Approximate values: calculated results with some random noise added.

With the approximate HSE06 + spin-orbit coupling functional, the VBO (first layer − the second layer) for Si0.875Sn0.125/Si0.09375Ge0.90625 on Si0.09375Ge0.90625(001) works out to -0.14 eV.
With the approximate HSE06 functional, the association energy (neutral defects, isolated defects minus complex) for a pair made of a B substitutional and a Ga substitutional in diamond cubic silicon (Fd3̄m) works out to about 0.61 eV.
The VBO (film − the substrate) that approximate r2SCAN+rVV10 with HSE06 band edges assigns to the trigonal BaMg₂P₂ (0001)/cubic Ba₂MgWO₆ (111) heterointerface is 2.9 eV.
Our approximate PBE0 estimate of the (-2/-1) charge transition level above the VBM for a pair made of a Sc-for-Hf substitution and a Ti-for-Hf substitution in baddeleyite-type hafnium oxide is 4.16 eV.
Next is a pair made of a N-for-O substitution and a missing La atom in rhombohedral lanthanum aluminate (R3̄c), where approximate HSE06 puts the association energy (N_O⁺³ + v_La⁻² ⇌ (N_O-v_La)⁺¹, isolated defects minus complex) at 3.70 eV.
